Compound  Space group  Case  Method  Remark  Result
Li3Mn3Mo2PdO20  P21/c  at 300 K  ML-r2SCAN+rVV10  -  frequency at 50% cumulative lattice thermal conductivity 43 1/cm
cubic NbMn4Ga  #216  -  ML-r2SCAN meta-GGA  -  C_abs/V of a small sphere in water (400–700 nm) 11 μm²/μm³
In (101)/CuAlS2 (110) Schottky contact, coincidence cell 2  -  -  ML-r2SCAN+rVV10 with HSE06 band edges  this method failed a lab check  hole injection barrier 1.4 eV
tetragonal AgCa2BTe4  #121  boron-on-calcium antisite defect, at the chemical potential limit most favorable to the defect  ML-r2SCAN+rVV10 with HSE06 band edges  further charges may be stable  energy of formation for net charge 0 with the electron chemical potential at the VBM 2.3 eV